# Output of a DFT surrogate (not simulated directly)

| formula | space group | method | remark | result |
|---|---|---|---|---|
| hexagonal scandium titanium niobium oxide ScTi₁₀Nb₉O₃₈ | P6̄ | ML-HSE06 | - | m_e* 3.8 mₑ |
| Pt₂Si on AlAs (110) | - | ML-r2SCAN | - | interfacial energy σ 0.67 J/m² |
| cubic Sc₃Co₂Os₄ intermetallic | Pm3̄m | ML-r²SCAN, quasi-harmonic to first order | - | α_V/3 at 300 K (r2SCAN) 7.4 ppm/°C |
| AlₓGa₁₋ₓN (x = 0.625)/CdₓZn₁₋ₓO (x = 0.25) heterostructure (substrate: AlN(0001)) | - | ML-HSE06+SOC | this method failed a lab check | valence band discontinuity ΔE_v (positive if higher in Al₀.₆₂₅Ga₀.₃₇₅N) -0.76 eV |